Neural-network predictions for real and hypothetical materials (not first-principles results).

Calculations on Mg2GeO4 (Cmc21) (at 300 K) with ML-DFT (r2SCAN) yield a lattice thermal conductivity in 100 nm grains of 5.5 W/(m K).

With ML-DFT (r2SCAN), we obtain for O9 Sb3 Y1 (Cmcm) (temperature: 300 K) a lattice thermal conductivity in 100 nm grains of 6.9 W/(m K).

With ML-DFT (r2SCAN), we obtain for F6 P1 Sb1 (Pm) (temperature: 300 K) a lattice thermal conductivity in 100 nm grains of 0.74 W/(m K).

With ML-DFT (r2SCAN), we obtain for K1 Np1 O5 Rb2 (Immm) (temperature: 300 K) a lattice thermal conductivity in 100 nm grains of 1.34 W/(m K).

With ML-DFT (r2SCAN), we obtain for CdHgGe2N4 (I-4) (at 300 K) a lattice thermal conductivity in 100 nm grains of 3.67 W/(m K).

Calculations on S1 Te7 Zn8 (F4̄3m) (temperature: 300 K) with ML-DFT (r2SCAN) yield a lattice thermal conductivity in 100 nm grains of 4.32 W/(m K).

With ML-r²SCAN+rVV10, we obtain for Ba4 Sb2 Se1 (I4̄2d) (temperature: 300 K) a lattice thermal conductivity in 100 nm grains of 0.81 W/(m K).

With ML-DFT (r2SCAN), we obtain for monoclinic lanthanum(III) phosphate (temperature: 300 K) a lattice thermal conductivity in 100 nm grains of 2.57 W/(m K).

With ML-r²SCAN+rVV10, we obtain for Mg2Al2Se2S3 (P-3m1) (at 300 K) a lattice thermal conductivity in 100 nm grains of 5.7 W/(m K).

Calculations on Bi3 Cr6 In3 Mo1 O21 (P2₁2₁2₁) (temperature: 300 K) with ML-DFT (r2SCAN) yield a lattice thermal conductivity in 100 nm grains of 2.08 W/(m K).

Calculations on B1 O4 Sn1 Tl1 (Pnma) (temperature: 300 K) with ML-DFT (r2SCAN) yield a lattice thermal conductivity in 100 nm grains of 1.41 W/(m K).

Calculations on Ag2 Ge1 Mg2 Na2 S8 Si1 (I4̄) (temperature: 300 K) with ML-DFT (r2SCAN) yield a lattice thermal conductivity in 100 nm grains of 0.68 W/(m K).